Learned estimates of DFT results for real and hypothetical materials (not calculations)

We ran an ML model of the study of adsorption in HSE06+D4 (starting from r2SCAN+rVV10's structures) on hexagonal CaCu6Y2(11-20) surface [P6/mmm, hexagonal] and found that its adsorption energy of CO by HSE06+D4 is -1.5 eV.
We ran ML-RPBE on triclinic AuNiSi(011) surface [P1, triclinic] and found that its adsorption energy of CO by RPBE is -0.9 eV.
We ran ML-DFT (r2SCAN) on tetragonal BiNi5S2(001) surface [I4/mmm, tetragonal] and found that its adsorption energy of OH by r2SCAN is 1.4 eV.
When monoclinic InO6Sr2W(010) surface [P2_1/c, monoclinic] is calculated with ML-RPBE, the adsorption energy of H by RPBE is -0.5 eV.